# Surrogate-model predictions for real and hypothetical materials (not simulated directly)

Formula, Space group, System, Theory, Result
monoclinic Ba3 F2 Gd6 In8 O35 Si6, "C2, no. 5", Gd on the Si site, "ML-r²SCAN, against HSE06's band edges", deepest defect level measured from the nearest band edge 1.66 eV
tetragonal Al2 Ga2 Pd1, "P4/mbm, no. 127", -, ML-DFT-r2SCAN, second-order elastic constant C12 83 GPa